Rough figures, taken from calculations and perturbed at random

crystal; system; method; binding energy (positive if they attract) (Cl_Se(+1) + O_Se(0) → Cl_Se–O_Se(+1)) [eV]
2H-tungsten(IV) selenide; Cl–O defect pair (Cl_Se–O_Se); approximate HSE06; 0.01